| crystal | space group | system | functional | remark | result |
|---|---|---|---|---|---|
| ordered Sn0.75Ge0.25Te | R3m | H_{i} | an ML model of the study of a defect (r2SCAN+rVV10, against HSE06's band edges) | further charges may be stable | defect formation energy for a midgap Fermi level, minimized over the allowed atomic chemical potentials 1.46 eV |
| Mg2TeS | P3m1 | interstitial Te, in the growth that favours it most | ML-r2SCAN+rVV10 with HSE06 band edges | further charges may be stable | defect formation energy E^f for a mid-gap Fermi level 2.01 eV |